Estimates for ideal, clean interfaces

[surrogate r2SCAN+rVV10] P-3m1 ZrTe2(0001) on F-43m CdS(111)A (remark: this method failed a lab check: work of separation): work of separation = 0.4 J/m²
[surrogate r2SCAN+rVV10] Fm-3m Ni(100) on P63/mmc Ti(10-10): work of separation = 5.62 J/m²
[surrogate r2SCAN+rVV10] rhombohedral KPrO2(10-14) grown on tetragonal ZnGa2S4(100): work of separation = 0.56 J/m²
[surrogate r2SCAN+rVV10] Cmcm TlI(001) on P42/mnm ZnF2(110): work of separation = 0.36 J/m²
[surrogate r2SCAN+rVV10] cubic NiAl(110) grown on face-centered cubic Rh(111): work of separation = 4.77 J/m²
[surrogate r2SCAN+rVV10] cubic CaSe(100) grown on trigonal BaZnO2(01-12): work of separation = 1.18 J/m²
[surrogate r2SCAN+rVV10] cubic LuMg(110) grown on body-centered cubic Na(110): work of separation = 0.99 J/m²
[surrogate r2SCAN+rVV10] bct In(110) grown on cubic Rb2S(111) (remark: this method failed a lab check: work of separation): work of separation = 0.43 J/m²
[surrogate r2SCAN+rVV10] cubic CoGa(110) grown on rhombohedral Zr3O(10-11): work of separation = 3.08 J/m²
[surrogate r2SCAN+rVV10] cubic PbF2(111) grown on rhombohedral RbLaSe2(11-20): work of separation = 0.83 J/m²
[surrogate r2SCAN+rVV10] cubic Si(100) grown on B1 HoN(100): work of separation = 1.69 J/m²
[surrogate r2SCAN+rVV10] P-6m2 NbN(10-12) on Pm-3m CsBr(110) (remark: this method failed a lab check: work of separation): work of separation = 1.01 J/m²